Estimated by a model fitted to DFT

Q: What does surrogate r²SCAN+rVV10 give for hexagonal boron nitride (0001) covered by PaIr$_3$(111) (remark: this method failed a lab check: work of separation)?
A: The work of separation is 0.6 J/m².

Q: What does surrogate r²SCAN+rVV10 give for PrMg$_2$(100) covered by molybdenum disilicide (001)?
A: The work of separation is 3.2 J/m².

Q: What does surrogate r²SCAN+rVV10 give for silver indium telluride (001) covered by ZrW$_2$(111) (remark: this method failed a lab check: work of separation)?
A: The work of separation is 3.3 J/m².

Q: What does surrogate r²SCAN+rVV10 give for platinum(110) covered by Zr$_3$AlN(001)?
A: The work of separation is 5.5 J/m².

Task: estimate the surrogate r²SCAN+rVV10 result for NdMg$_2$(111) covered by LuIr$_2$(111).
Answer: work of separation 3.7 J/m²

Q: What does surrogate r²SCAN+rVV10 give for Pnma Ir2Si(010) on Im-3m K(110)?
A: The work of separation is 1.4 J/m².

Q: What does surrogate r²SCAN+rVV10 give for cubic carbon(110) covered by scandium trialuminide (110) (remark: this method failed a lab check: work of separation)?
A: The work of separation is 3.7 J/m².

Q: What does surrogate r²SCAN+rVV10 give for LaRh$_2$(111) covered by LaCd(100)?
A: The work of separation is 2.8 J/m².

Task: estimate the surrogate r²SCAN+rVV10 result for copper zinc germanium selenide (101) covered by iron(110) (remark: this method failed a lab check: work of separation).
Answer: work of separation 2.6 J/m²

Q: What does surrogate r²SCAN+rVV10 give for lithium sulfide (111) covered by cadmium(0001) (remark: this method failed a lab check: work of separation)?
A: The work of separation is 0.4 J/m².

Q: What does surrogate r²SCAN+rVV10 give for calcium selenide (100) covered by germanium(100)?
A: The work of separation is 0.9 J/m².

Task: estimate the surrogate r²SCAN+rVV10 result for Sr$_2$Ru$_3$O$_{10}$(10$\bar{1}$) covered by cobalt disulfide (100).
Answer: work of separation 1 J/m²

Task: estimate the surrogate r²SCAN+rVV10 result for fcc cobalt(100) covered by niobium(111).
Answer: work of separation 4.4 J/m²

Q: What does surrogate r²SCAN+rVV10 give for Ce(111) on Ta2B(101) (CuAl2 structure) (remark: this method has passed no lab check, and failed one on pairs that react)?
A: The work of separation is 3.6 J/m².

Q: What does surrogate r²SCAN+rVV10 give for the pentatungsten trisilicide (101)/lead(111) interface (remark: this method has passed no lab check, and failed one on pairs that react)?
A: The work of separation is 1.8 J/m².

Q: What does surrogate r²SCAN+rVV10 give for tetragonal molybdenum dioxide (100) covered by zinc(10$\bar{1}$0)?
A: The work of separation is 1.1 J/m².

Q: What does surrogate r²SCAN+rVV10 give for thallium iodide (010) covered by rhombohedral lanthanum aluminate (10$\bar{1}$4)?
A: The work of separation is 0.5 J/m².

Q: What does surrogate r²SCAN+rVV10 give for RbSmSe$_2$(10$\bar{1}$4) covered by aluminum tantalate (010)?
A: The work of separation is 1 J/m².

Task: estimate the surrogate r²SCAN+rVV10 result for LaRh(111) covered by tetragonal molybdenum dioxide (100).
Answer: work of separation 1.9 J/m²

Task: estimate the surrogate r²SCAN+rVV10 result for chrome carbide (001) covered by niobium arsenide (001).
Answer: work of separation 4.5 J/m²

Task: estimate the surrogate r²SCAN+rVV10 result for pentamolybdenum trisilicide (110) covered by diyttrium carbide (10$\bar{1}$4).
Answer: work of separation 2.7 J/m²

Q: What does surrogate r²SCAN+rVV10 give for Pm-3m YZn(100) on Fm-3m ZrO2(110) (remark: this method failed a lab check: work of separation)?
A: The work of separation is 2.4 J/m².

Q: What does surrogate r²SCAN+rVV10 give for tetragonal zirconia(001) covered by terbium(0001) (remark: this method failed a lab check: work of separation)?
A: The work of separation is 2.2 J/m².

Task: estimate the surrogate r²SCAN+rVV10 result for strontium selenide (100) covered by iron(110) (remark: this method failed a lab check: work of separation).
Answer: work of separation 1 J/m²

Task: estimate the surrogate r²SCAN+rVV10 result for Ge$_2$As$_2$Te$_5$(0001) covered by argon(100).
Answer: work of separation 0.2 J/m²

Q: What does surrogate r²SCAN+rVV10 give for the Zr-terminated strontium zirconate (010)/zinc(0001) interface (remark: this method failed a lab check: a work of adhesion's change between two substrates)?
A: The work of separation is 0.8 J/m².

Task: estimate the surrogate r²SCAN+rVV10 result for LiPb(10$\bar{1}$1) covered by cobalt monoboride (001).
Answer: work of separation 2.2 J/m²

Task: estimate the surrogate r²SCAN+rVV10 result for TbZn(110) covered by PdCoO$_2$(0001).
Answer: work of separation 5.1 J/m²

Q: What does surrogate r²SCAN+rVV10 give for scandium monosulfide (100) covered by Ti$_3$AlN(100)?
A: The work of separation is 1.5 J/m².

Q: What does surrogate r²SCAN+rVV10 give for the B-terminated molybdenum diboride (0001)/scandium(0001) interface (remark: this method has passed no lab check, and failed one on pairs that react)?
A: The work of separation is 5.4 J/m².

Q: What does surrogate r²SCAN+rVV10 give for the V-terminated vanadium aluminum carbide (0001)/beryllium(0001) interface (remark: this method has passed no lab check, and failed one on pairs that react)?
A: The work of separation is 4.7 J/m².

Task: estimate the surrogate r²SCAN+rVV10 result for Fm-3m Au(100) on Fm-3m Cu(100).
Answer: work of separation 3.1 J/m²